ML estimates for real and hypothetical materials:

ML-r2SCAN meta-GGA run on Rh2ZnY2 (Immm) finished: bulk modulus B = 112 GPa